Surrogate-model predictions

{"compound": "polar orthorhombic HfO2", "system": "B substituting for Hf directly beside a single B atom replacing Hf", "method": "surrogate HSE06", "remark": "shallow levels aren't counted", "thermodynamic +1/0 level above the valence band [eV]": 1.13}